Estimated by a model fitted to DFT

| crystal | symmetry | case | method | binding energy (positive if they attract) (Fermi level at mid-gap) [eV] |
|---|---|---|---|---|
| monoclinic HfO2 | P21/c | B on Hf's site next to Si on Hf's site | ML-estimated HSE06 | 0.91 |